Surrogate-model predictions

compound & method & remark & work of separation per unit area [J m-2] \\
\hline
P4/mmm MnPd(001) on Pm-3m ScRh3(110) & estimated r2SCAN+rVV10 & - & 4.66 \\
trigonal Ta2C(10-10) deposited on face-centered cubic Au(110) & estimated r2SCAN+rVV10 & - & 4.41 \\
face-centered cubic Au(110) deposited on tetragonal ScVO4(110) & estimated r2SCAN+rVV10 & this method failed a lab check: work of separation & 0.58 \\
mullite-type Bi2Al4O9(010) deposited on cubic KZnF3(110) & estimated r2SCAN+rVV10 & - & 0.32 \\